Machine-learning estimates

K3Cd12Cu3Ag3Sb3P8 (No. 12)
functional: ML-r²SCAN + SOC
valence-band spin-splitting energy: 0.00 meV